Calculated results with some random noise added

1. beta-Ga2O3 [C2/m], Hf on Ga's site next to S on O's site: approximate HSE06 (remark: Hf_Ga–S_O(+5) may not be converged; the host may rearrange around Hf_Ga–S_O(+5); S_O(+4) may not be converged; the host may rearrange around S_O(+4)) binding energy E_b (isolated defects minus complex) for Hf_Ga• + S_O•••• → (Hf_Ga–S_O)••••• -1.51 eV
2. ordered zinc-blende SiGe [#216], diffusion of interstitial zirconium, neutral, unpaired electrons: 2: approximate r2SCAN three-dimensional migration energy 2.42 eV
3. rock-salt tantalum monocarbide [#225], diffusion of interstitial oxygen: approximate r2SCAN three-dimensional migration energy 0.99 eV
4. GeO2 [P3121], C migration by the vacancy mechanism, α-quartz, on O's site, paired with a vacancy of O, charge 0, unpaired electrons: 2: approximate r2SCAN three-dimensional migration energy 3.1 eV
5. diamond cubic Si [Fd-3m], C on Si's site next to interstitial Fe: approximate HSE06 binding energy E_b (isolated defects minus complex) for C_Si× + Fe_i× → (C_Si–Fe_i)× -0.03 eV
6. monoclinic zirconium oxide, lanthanum–silicon complex (La_Zr–Si_Zr): approximate HSE06 (remark: the host may rearrange around La_Zr–Si_Zr(+1)) binding energy E_b (isolated defects minus complex) for La_Zr× + Si_Zr• → (La_Zr–Si_Zr)• 0.94 eV
7. alpha-quartz silicon dioxide, tin–vacancy complex (Sn_Si–V_Si): approximate HSE06 (remark: Sn_Si–v_Si(0) may not be converged; Sn_Si–v_Si(-1) can rearrange into a lower defect; Sn_Si–v_Si can rearrange into a lower defect) (−1/0) acceptor level above the valence band 3.58 eV
8. BN [F-43m], Si on B's site next to a vacancy of N: approximate HSE06 (−1/0) acceptor level above the valence band 3.26 eV
9. β-silicon nitride [#176], diffusion of interstitial zinc, neutral: approximate r2SCAN migration barrier height along [0 0 1] 0.37 eV
10. α-Al2O3 [R-3c], C on O's site next to Mg on Al's site: approximate HSE06 (0/+1) donor level above the valence band 3.28 eV
11. tetragonal rutile stannic oxide, aluminum–nitrogen complex (Al_Sn–N_O): approximate HSE06 (remark: Al_Sn–N_O(+3) has rearranged away from the named sites) (−1/+3) transition level above the valence band 1.96 eV
12. HZO [#7], carbon–gallium complex (C_O–Ga_Hf), an ordered alloy: approximate HSE06 binding energy E_b (isolated defects minus complex) for neutral defects 4.15 eV